Neural-network predictions

We ran ML-r2SCAN with HSE06 band edges on an Al_Hf center in CaBi2HfO6 [R3] (in the growth that favours it most) (remark: further charges may be stable) and found that its charge-state 0 formation energy (EF at the VB maximum) is 1.58 eV.